Surrogate-model predictions

| Crystal | Theory | Remark | Work of separation [J/m²] |
|---|---|---|---|
| P4/mbm Nb3Si2(100) on P4/mmm TiAl(101) | surrogate r2SCAN+rVV10 | - | 3.58 |
| GaSe(0001) (P-6m2) with a PrB6(111) (Pm-3m) overlayer | surrogate r2SCAN+rVV10 | this method failed a lab check: work of separation | 0.3 |
| ThN(111) (Fm-3m) with an YGe(010) (Cmcm) overlayer | surrogate r2SCAN+rVV10 | - | 2.24 |
| FeP2(101) (Pnnm) with a NiSb(10-11) (P63/mmc) overlayer | surrogate r2SCAN+rVV10 | this method failed a lab check: work of separation | 2.77 |